ML-r2SCAN predicts that the (0001) surface of FeCoAu2 [P6/mmm] has an adsorption energy of H by r2SCAN of 0.09 eV. ML-RPBE gives CrAl3 (101) [I4/mmm] an adsorption energy of H by RPBE of -0.28 eV. ML-r2SCAN gives SrCu4O4 (112) [P4/nbm] an adsorption energy of OOH by r2SCAN of 3.25 eV. an ML model of the study of adsorption in HSE06+D4 (starting from r2SCAN's structures) predicts that YV4Hf8 (0001) [P6_3/mmc] has an adsorption energy of CO by HSE06+D4 of -3.72 eV. ML-RPBE gives Cu6Zn (0001) [P6_3/m] an adsorption energy of CH3 by RPBE of 1.13 eV. ML-RPBE gives YBiAg (20-21) [P-62m] an adsorption energy of COOH by RPBE of -1.48 eV. ML-RPBE predicts that Ca2Ni3As3Pd3 (10-10) [P-62m] has an adsorption energy of C by RPBE of 2.88 eV. ML-r2SCAN predicts that Ag3PdGaO4 (131) [C2/m] has an adsorption energy of H2O by r2SCAN of -0.99 eV. an ML model of the study of adsorption in HSE06+D4 (starting from r2SCAN's structures) predicts that TaCrBN (010) [Cmcm] has an adsorption energy of H by HSE06+D4 of -0.37 eV. ML-RPBE gives NiZnGe (0001) [R-3m] an adsorption energy of O by RPBE of 0.81 eV. ML-RPBE predicts that the (110) surface of HfAlFe2Co2W [P4/mmm] has an adsorption energy of NH by RPBE of -1.02 eV. ML-r2SCAN predicts that zircon-type yttrium vanadate (100) has an adsorption energy of O by r2SCAN of 3.50 eV.